WAuSnPt (space group I4̄m2)
functional: ML-r2SCAN meta-GGA
second-order elastic constant C12: 150 GPa

Sr3Hf2TiO9 (space group P-3m1)
functional: ML-r2SCAN meta-GGA
second-order elastic constant C12: 100 GPa

Ni3Ag9Rh20 (space group Pm)
functional: ML-r2SCAN meta-GGA
second-order elastic constant C12: 141 GPa

LuPt₄Ag (space group F4̄3m)
functional: ML-r2SCAN meta-GGA
second-order elastic constant C12: 149 GPa

Hf₃CoRhMnAl₃ (space group P6̄)
functional: ML-r2SCAN meta-GGA
second-order elastic constant C12: 79 GPa

LiEr2Cu3S5 (space group Cmcm)
functional: ML-r2SCAN meta-GGA
second-order elastic constant C12: 46 GPa

Cu2PtRuO5 (space group Pm)
functional: ML-r2SCAN meta-GGA
second-order elastic constant C12: 112 GPa

Fe₆AgAl₅ (space group Cmmm)
functional: ML-r2SCAN meta-GGA
second-order elastic constant C12: 75 GPa

Ni₄CoGa₅ (space group P4/mmm)
functional: ML-r2SCAN meta-GGA
second-order elastic constant C12: 158 GPa

Zr5ScNi3Pt (space group Cmmm)
functional: ML-r2SCAN meta-GGA
second-order elastic constant C12: 102 GPa

HfTiZn₃ (space group P31m)
functional: ML-r2SCAN meta-GGA
second-order elastic constant C12: 74 GPa

TaRh₃ (space group Cm)
functional: ML-r2SCAN meta-GGA
second-order elastic constant C12: 184 GPa

Ba₂Pt(OH)₈ (space group P2₁/c)
functional: ML-r2SCAN meta-GGA
second-order elastic constant C12: 36 GPa

Y₂NiIrBi₄ (space group Amm2)
functional: ML-r2SCAN meta-GGA
second-order elastic constant C12: 65 GPa

NiAs2Se4 (space group C2/m)
functional: ML-r2SCAN+rVV10
second-order elastic constant C12: 26 GPa

CaMgPb (space group Pnma)
functional: ML-r2SCAN meta-GGA
second-order elastic constant C12: 20 GPa

BaScPt₂Al₂ (space group P3̄m1)
functional: ML-r2SCAN meta-GGA
second-order elastic constant C12: 86 GPa

VAcO4 (space group I-4)
functional: ML-r2SCAN meta-GGA
second-order elastic constant C12: 65 GPa

Mg₄In₄SbAs₇ (space group P2₁/c)
functional: ML-r2SCAN meta-GGA
second-order elastic constant C12: 37 GPa

Hf₂Ti₂SbAs (space group I4mm)
functional: ML-r2SCAN meta-GGA
second-order elastic constant C12: 127 GPa

Ni₂Au₂O₅ (space group Pbam)
functional: ML-r2SCAN+U
second-order elastic constant C12: 81 GPa

SrPd(MoO₃)₂ (space group C2/c)
functional: ML-r2SCAN meta-GGA
second-order elastic constant C12: 56 GPa

tantalum oxytrifluoride (space group P4₂/mnm)
functional: ML-r2SCAN+rVV10
second-order elastic constant C12: 28 GPa

YAgGeTe₃ (space group R3m)
functional: ML-r2SCAN meta-GGA
second-order elastic constant C12: 28 GPa